Surrogate-model predictions

ML-predicted r2SCAN+rVV10 run on P63/mcm Ta5N6(0001) on Fm-3m KCl(100) (remark: this method failed a lab check: work of separation) finished: work of separation = 0.87 J/m^2
ML-predicted r2SCAN+rVV10 run on B2 ErMg(110) on tetragonal Zr3Ge(100) finished: work of separation = 2.56 J/m^2
ML-predicted r2SCAN+rVV10 run on orthorhombic CaAg(001) on hexagonal VP(10-10) finished: work of separation = 1.8 J/m^2
ML-predicted r2SCAN+rVV10 run on I-42m V3S(100) on I4/mmm TaNi2(001) finished: work of separation = 4.15 J/m^2
ML-predicted r2SCAN+rVV10 run on cubic ZrMo2(111) on fcc Cu(111) finished: work of separation = 3.99 J/m^2
ML-predicted r2SCAN+rVV10 run on face-centered cubic Ag(111) on cubic V3Sn(100) finished: work of separation = 2.29 J/m^2
ML-predicted r2SCAN+rVV10 run on C15 NdMg2(100) on cubic Fe3O4(100) finished: work of separation = 3.1 J/m^2
ML-predicted r2SCAN+rVV10 run on hexagonal AlB2(10-12) on rhombohedral B6P(10-11) (remark: this method failed a lab check: work of separation) finished: work of separation = 2.72 J/m^2
ML-predicted r2SCAN+rVV10 run on orthorhombic BaI2(101) on cubic BeSe(110) finished: work of separation = 0.4 J/m^2
ML-predicted r2SCAN+rVV10 run on P63/mmc V2AlC(10-10) on I4/mmm In(101) finished: work of separation = 1.64 J/m^2
ML-predicted r2SCAN+rVV10 run on cubic SrHg(110) on cubic BaMoO3(111) finished: work of separation = 1.56 J/m^2
ML-predicted r2SCAN+rVV10 run on Pm-3m SrTiO3(100) on Pbcn Rh2S3(100) finished: work of separation = 0.81 J/m^2
ML-predicted r2SCAN+rVV10 run on Pd(001)/N-terminated Ti3AlN(001) interface (remark: this method has passed no lab check, and failed one on pairs that react) finished: work of separation = 4.08 J/m^2
ML-predicted r2SCAN+rVV10 run on face-centered cubic Ni(111) on hexagonal Y5Ge3(10-10) finished: work of separation = 3.48 J/m^2
ML-predicted r2SCAN+rVV10 run on orthorhombic Y3Ge4(001) on orthorhombic Fe3Al2Si4(001) finished: work of separation = 2.65 J/m^2
ML-predicted r2SCAN+rVV10 run on A15 Nb3Au(100) on rhombohedral KLaS2(0001) (remark: this method failed a lab check: work of separation) finished: work of separation = 0.61 J/m^2
ML-predicted r2SCAN+rVV10 run on P42/mnm IrO2(100) on Pm-3m MgAu(111) finished: work of separation = 2.73 J/m^2
ML-predicted r2SCAN+rVV10 run on Sr(111)/LaInO3(010) interface (remark: this method failed a lab check: a work of adhesion's change between two substrates) finished: work of separation = 3.12 J/m^2
ML-predicted r2SCAN+rVV10 run on orthorhombic BaCeO3(001) on tetragonal MgH2(100) finished: work of separation = 1.15 J/m^2
ML-predicted r2SCAN+rVV10 run on P6/mmm YCu5(0001) on Fm-3m GeTe(111) (remark: this method failed a lab check: work of separation) finished: work of separation = 1.79 J/m^2
ML-predicted r2SCAN+rVV10 run on Cmcm LaRh(010) on I-43m Li3NbO4(110) (remark: this method failed a lab check: work of separation) finished: work of separation = 0.96 J/m^2
ML-predicted r2SCAN+rVV10 run on cubic LaPd3(100) on cubic CsPbCl3(100) (remark: this method failed a lab check: work of separation) finished: work of separation = 1.26 J/m^2
ML-predicted r2SCAN+rVV10 run on cubic TiRu(111) on trigonal TiTe2(0001) finished: work of separation = 2 J/m^2
ML-predicted r2SCAN+rVV10 run on Cmcm LaRh(010) on Fd-3m MgAl2O4(100) (remark: this method failed a lab check: work of separation) finished: work of separation = 2.21 J/m^2